Surrogate-model predictions for materials that may not exist (not first-principles results).

## junction between GaN and Mg0.0625Cd0.125Zn0.8125O, pseudomorphic on ZnO(10−10)
ML-HSE06 + spin-orbit coupling results
remark: this method failed a lab check
valence band offset E_v(GaN) − E_v(Mg0.0625Cd0.125Zn0.8125O): 0.00 eV

## Ni3Ga2Sn3 (space group P212121)
ML-r2SCAN meta-GGA results
shear modulus of elasticity: 48.9 GPa

## titanium manganese oxide (TiMnO3) (space group R-3c)
ML-r2SCAN, quasi-harmonic to first order results
mean linear thermal expansion coefficient at room temperature from r2SCAN: 9.1 ×10⁻⁶ K⁻¹

## CaBaSiO4 (space group P212121)
ML-r2SCAN meta-GGA results
static dielectric constant κ: 13.4